Rough figures, taken from calculations and perturbed at random

crystal & system & method & depth of the +3/+2 level below the CBM [eV] \\
\hline
w-AlN & gallium replacing an aluminum atom next to a N_i interstitial & approximate HSE06 & 5.84 \\